Surrogate-model predictions

Within ML-estimated HSE06, the 1NN complex of the Zn_Si substitutional defect with a single N atom replacing Ge in SiGe, ordered as zinc blende (the real alloy is random) (remark: shallow levels aren't counted) is found to have a thermodynamic 0/-1 level above the valence band of 0.05 eV.
Within surrogate HSE06, the Mg_Ge-N_O complex in quartz-type GeO2 is found to have a binding energy for Mg_Ge(-1) + N_O(0) → Mg_Ge–N_O(-1) of 1.08 eV.
Within ML-predicted r2SCAN, Re migration by the interstitial mechanism in HfSiO4 in I41/amd (zircon-type, charge +3) is found to have a migration energy of 1.37 eV.
Within ML-estimated HSE06, the interstitial Be atom with charge 0 in zinc-blende GaAs is found to have a migration barrier of 0.85 eV.
Mg on C's site next to interstitial Mn in C in Fd-3m was studied in ML-HSE06, where its binding energy with pair and constituents neutral equals 6.69 eV.
Within ML-estimated HSE06, the P_Ga-Sb_Zn pair in crystalline InGaZnO4, with Ga and Zn ordered in rows is found to have a binding energy of the pair in charge state +5 of -1.55 eV.
A nearest-neighbor pair of a vacant In site and a Mn_In substitution in cubic In2O3 was studied in ML-HSE06 (remark: shallow levels aren't counted), where its location of ε(+2/+1) above the valence band edge equals 0.67 eV.
The Be_Ga-Y_Ga pair in β-Ga2O3 was studied in ML-predicted HSE06, where its complex binding energy with E_F at mid-gap equals 0.26 eV.
The Be_Al-N_O complex in alpha-Al2O3 was studied in surrogate HSE06 (remark: shallow levels aren't counted), where its -1/-2 level relative to the VBM equals 3.9 eV.
Y substituting for Mo next to the Lu_Mo substitutional defect in bulk 2H-MoS2 was studied in surrogate HSE06 (remark: shallow levels aren't counted), where its transition level above valence band (-1/-2) equals 0.44 eV.
Within ML-HSE06, the Se_O-Ta_Hf complex in monoclinic HfO2 is found to have a binding energy at E_F = the conduction band's bottom of 0.71 eV.
Within estimated HSE06, the 0 state of substitutional Zr on the B sublattice diffusing with a B vacancy in BAs (zinc-blende) is found to have a migration barrier of 3.95 eV.
Within estimated HSE06, the H_i defect in the first coordination shell of one Hf atom in place of a host Ga atom in wurtzite GaN is found to have a stabilization energy of the pair in Hf_Ga(+1) + H_i(-1) → Hf_Ga–H_i(0) of 1.19 eV.
The +3 state of Fe interstitial in LaAlO3 (rhombohedral) was studied in estimated r2SCAN, where its rate-limiting migration barrier equals 1.9 eV.
The V_In defect immediately neighbouring substitutional O on the P site in zinc-blende InP was studied in ML-predicted HSE06, where its fixed-charge binding energy (q = 0) equals 1.54 eV.
Tin hopping via vacancies in TiSi2 in Fddd (C54, on Si's site, paired with a vacancy of Si) was studied in surrogate r2SCAN, where its migration barrier equals 1.1 eV.
The first-neighbour pair formed by Fe at an interstitial site and substitutional Zr on the Al site in wurtzite AlN was studied in estimated HSE06 (remark: shallow levels aren't counted), where its charge transition level (+2/+1) below the conduction band minimum equals 3.06 eV.
Within surrogate HSE06, the 0 state of the interstitial Re atom in CdTe (zinc-blende) is found to have a long-range migration barrier of 0.87 eV.
Within surrogate HSE06, Sc on La's site next to interstitial H in hexagonal La2O3 in P-3m1 is found to have an energy lowering upon pairing, Sc_La(0) + H_i(-1) → Sc_La–H_i(-1) of 0.17 eV.
Within ML-estimated HSE06, the C interstitial adjacent to Cu substituting for Si in 4H-SiC is found to have a defect-pair binding energy for Cu_Si(-2) + C_i(0) → Cu_Si–C_i(-2) of 1.83 eV.
Within ML-predicted r2SCAN, W_Si + V_Si complex in NiSi2 in Fm-3m (fluorite-type) is found to have a migration enthalpy of 2.2 eV.
In substituting for Zr paired with La at a Zr site in monoclinic ZrO2 in P21/c was studied in ML-HSE06 (remark: shallow levels aren't counted), where its ε(0/-2) above the valence band maximum equals 1.31 eV.
Within ML-predicted HSE06, Al on Si's site next to Zn on Si's site in silicon is found to have an energy released by the reaction Al_Si(-1) + Zn_Si(0) → Al_Si–Zn_Si(-1) of 0.89 eV.
Within ML-estimated HSE06, Al on Zn's site next to C on Zn's site in wurtzite ZnO in P63mc is found to have a binding energy when E_F lies at mid-gap of -0.64 eV.
Within ML-predicted r2SCAN, Au migration by the interstitial mechanism in TiO2 in I41/amd (anatase, charge +2) is found to have a migration energy of 1.35 eV.
Within estimated HSE06, the nearest-neighbour pair of Fe at a site normally held by Hf and a vacancy left by a missing Hf atom in HfZrO4 in Pc (an ordered alloy) is found to have an energy gain upon Fe_Hf(-1) + v_Hf(-2) → Fe_Hf–v_Hf(-3) of 0.09 eV.
Within ML-predicted HSE06, La at a Zn site next to a V_Zn vacancy in zinc-blende ZnTe (remark: shallow levels aren't counted) is found to have a 0/-1 charge-state transition energy above the VBM of 0.24 eV.
Sn atom at an interstitial site [0] in InGaAs2 in P-4m2 (ordered zinc-blende) was studied in estimated r2SCAN, where its long-range migration barrier equals 0.61 eV.
One As atom in place of a host W atom paired with the P-on-W substitution at nearest-neighbour distance in bulk 2H-WS2 was studied in ML-predicted HSE06, where its binding energy when E_F lies at the valence band's top equals 0.19 eV.
One K atom in an interstitial position immediately neighbouring Ti occupying one B site in BN in F-43m was studied in estimated HSE06 (remark: shallow levels aren't counted), where its +2/+1 ionization level above the VBM equals 2.87 eV.
Within ML-predicted HSE06, Cl at an interstitial site with one F atom in place of a host O atom as its nearest neighbour in MgO in Fm-3m is found to have an energy lowering upon pairing, F_O(+1) + Cl_i(0) → F_O–Cl_i(+1) of 0.41 eV.
The 1NN complex of one N atom in an interstitial position with substitutional Se on the O site in ceria (CeO2) was studied in ML-predicted HSE06 (remark: shallow levels aren't counted), where its CBM-referenced depth of ε(+3/+2) equals 2.07 eV.